Estimated by a model fitted to DFT

formula & method & remark & work of separation [J/m²] \\
\hline
film of cubic Co(100) on cubic RbHgF3(100) & ML-predicted r²SCAN+rVV10 & this method failed a lab check: work of separation & 2.11 \\